Values estimated by a neural network for known or invented materials (not simulated directly)

ThSiS4 (space group I-42d), (101) surface, from the bulk band edges by ML-hybrid DFT (HSE06) => ionization potential 6.9 eV
La2O2(SO4) (space group C2/c), Ca on La's site, in the growth that favours it most by ML-r2SCAN with HSE06 band edges (remark: further charges may be stable) => formation energy with Fermi level in mid gap -0.6 eV
bilayer of Sr$_{2}$CuO$_{2}$Br$_{2}$ by ML-r2SCAN+rVV10 (remark: this method failed a lab check) => work of separation 0.30 J/m²
R$\bar{3}$m AgScO$_{2}$(01$\bar{1}$2) on a Fm$\bar{3}$m LiF(100) substrate by ML-r2SCAN+rVV10 with HSE06 band edges => valence offset (film less substrate) 4.3 eV